Estimated by a model fitted to DFT

## monoclinic HfO₂ [P2₁/c, No. 14], nearest-neighbor Cuᵢ–Liᵢ pair
ML-predicted HSE06 results
remark: shallow levels aren't counted
transition level above valence band (0/-2): 5.6 eV

## corundum (Al₂O₃), nearest-neighbor C_O–Cu_Al pair
estimated HSE06 results
remark: shallow levels aren't counted
transition level below conduction band (-2/-3): 2.59 eV

## GaAs, nearest-neighbor Si_Ga–Feᵢ pair
ML-predicted HSE06 results
remark: shallow levels aren't counted
transition level above valence band (+2/+1): 0.37 eV

## Ni, nickel-vacancy-assisted migration of nickel-site carbon
ML-predicted r2SCAN results
migration barrier: 1.23 eV

## Si, nearest-neighbor Liᵢ–Mnᵢ pair
ML-HSE06 results
binding energy (positive if they attract) (Fermi level at mid-gap): -0.04 eV

## monoclinic Ga₂O₃, nearest-neighbor Nb_Ga–Fᵢ pair
ML-estimated HSE06 results
binding energy (positive if they attract) (Nb_Ga(0) + F_i(-1) → Nb_Ga–F_i(-1)): 0.48 eV

## Ge, nearest-neighbor S_Ge–Kᵢ pair
ML-predicted HSE06 results
binding energy (positive if they attract) (Fermi level at the conduction band's bottom): 0.7 eV

## 3C-SiC [F-43m], F on Si's site next to interstitial F
surrogate HSE06 results
binding energy (positive if they attract) (F_Si(+1) + F_i(-1) → F_Si–F_i(0)): 2.8 eV